Estimates for ideal, clean interfaces

{"formula": "I41md NbAs(103) deposited on I4/mmm NbGa3(112)", "xc": "estimated r²SCAN+rVV10", "work of separation [J/m²]": 2.15}
{"formula": "I-42d AgInS2(101) deposited on I-42d MgGeP2(101)", "xc": "estimated r²SCAN+rVV10", "work of separation [J/m²]": 1.26}
{"formula": "Pnma Mg2SiO4(100) deposited on Pnma SrCaSi(100)", "xc": "estimated r²SCAN+rVV10", "work of separation [J/m²]": 1.3}
{"formula": "Pm-3m LuPd(100) deposited on P42/mnm ZnSb2O6(100)", "xc": "estimated r²SCAN+rVV10", "remark": "this method failed a lab check: work of separation", "work of separation [J/m²]": 4.76}
{"formula": "Pm-3m TmIn3(110) deposited on Fm-3m NbC(100)", "xc": "estimated r²SCAN+rVV10", "work of separation [J/m²]": 1.71}
{"formula": "P4/n SrBr2(100) deposited on Fm-3m Rb2PtCl6(111)", "xc": "estimated r²SCAN+rVV10", "work of separation [J/m²]": 0.36}
{"formula": "Pm-3m HoHg(111) deposited on Fd-3m Ge(111)", "xc": "estimated r²SCAN+rVV10", "remark": "this method failed a lab check: work of separation", "work of separation [J/m²]": 2.42}
{"formula": "P6/mmm ThNi2(0001) deposited on C2/m CuAl(11-2)", "xc": "estimated r²SCAN+rVV10", "work of separation [J/m²]": 4.08}
{"formula": "6H SiC(0001)B deposited on P63/mmc LiO(0001)", "xc": "estimated r²SCAN+rVV10", "work of separation [J/m²]": 4.86}
{"formula": "Pm-3m CoAl(100) deposited on P-3m1 Sc2C(0001)", "xc": "estimated r²SCAN+rVV10", "work of separation [J/m²]": 4.37}
{"formula": "Pm-3m HoHg(111) deposited on P63/mmc AuSn(0001)", "xc": "estimated r²SCAN+rVV10", "work of separation [J/m²]": 2.95}
{"formula": "LiGaO2(010) (β-NaFeO2 type) with an AgMg(110) overlayer", "xc": "estimated r²SCAN+rVV10", "remark": "this method failed a lab check: a work of adhesion's change between two substrates", "work of separation [J/m²]": 1.36}
{"formula": "Pm-3m TiIr3(100) on Pbcn FeAl3Si2(001)", "xc": "estimated r²SCAN+rVV10", "work of separation [J/m²]": 5.55}
{"formula": "P-3m1 CaMg2Sb2(0001) deposited on I4/mmm Sr3Ti2O7(001)", "xc": "estimated r²SCAN+rVV10", "work of separation [J/m²]": 1.2}
{"formula": "Fm-3m ScB12(110) on Fm-3m PbS(110)", "xc": "estimated r²SCAN+rVV10", "remark": "this method failed a lab check: work of separation", "work of separation [J/m²]": 1.84}
{"formula": "P43212 ZnP2(001) deposited on C2/c LuNbO4(010)", "xc": "estimated r²SCAN+rVV10", "work of separation [J/m²]": 0.78}
{"formula": "P-31m Ta2N(10-10) deposited on I4/mcm Ni2B(110)", "xc": "estimated r²SCAN+rVV10", "work of separation [J/m²]": 4.61}
{"formula": "Im-3m W(110) deposited on Cmc21 Rb2Se3(010)", "xc": "estimated r²SCAN+rVV10", "remark": "this method failed a lab check: work of separation", "work of separation [J/m²]": 2.04}
{"formula": "P6/mmm NdGa2(10-11) deposited on C2/m Ni3Sn4(001)", "xc": "estimated r²SCAN+rVV10", "work of separation [J/m²]": 2.02}
{"formula": "P42/nmc HfO2(101) deposited on P-3m1 Ac2O3(0001)", "xc": "estimated r²SCAN+rVV10", "work of separation [J/m²]": 1.67}
{"formula": "TaN-terminated TaN(0001) (ε-TaN structure) with an Al(001) overlayer", "xc": "estimated r²SCAN+rVV10", "remark": "this method has passed no lab check, and failed one on pairs that react", "work of separation [J/m²]": 2.3}
{"formula": "Im-3m Cs(110) deposited on Pm-3n Nb3Ge(110)", "xc": "estimated r²SCAN+rVV10", "work of separation [J/m²]": 1}
{"formula": "C2/m MgMoO4(010) deposited on I4/mmm Sr4P2O(001)", "xc": "estimated r²SCAN+rVV10", "work of separation [J/m²]": 0.48}
{"formula": "Fm-3m InTe(111) deposited on Pnma SrZnO2(001)", "xc": "estimated r²SCAN+rVV10", "remark": "this method failed a lab check: work of separation", "work of separation [J/m²]": 0.79}
{"formula": "P213 ZrOS(100) deposited on R-3m CuAlO2(01-12)", "xc": "estimated r²SCAN+rVV10", "work of separation [J/m²]": 1.49}
{"formula": "Pnma SrIn2O4(001) deposited on I41/a CaWO4(101)", "xc": "estimated r²SCAN+rVV10", "work of separation [J/m²]": 1.07}
{"formula": "P3221 SiO2(10-10) deposited on C2/c Nb2O5(100)", "xc": "estimated r²SCAN+rVV10", "work of separation [J/m²]": 3.32}
{"formula": "P21/c HfO2(10-1) on C2/m HgCdO2(11-1)", "xc": "estimated r²SCAN+rVV10", "work of separation [J/m²]": 1.41}
{"formula": "P42/mnm MnF2(101) deposited on P-3m1 AgScSe2(10-12)", "xc": "estimated r²SCAN+rVV10", "work of separation [J/m²]": 0.76}
{"formula": "P63/mmc NiSb(0001) deposited on F-43m CuBr(110)", "xc": "estimated r²SCAN+rVV10", "remark": "this method failed a lab check: work of separation", "work of separation [J/m²]": 1.4}
{"formula": "I-42m Cu2CdSnTe4(001) deposited on P4/nmm WO3(001)", "xc": "estimated r²SCAN+rVV10", "work of separation [J/m²]": 0.3}
{"formula": "P42/mnm CrO2(100) on I4/mcm Ta2B(001)", "xc": "estimated r²SCAN+rVV10", "work of separation [J/m²]": 3.77}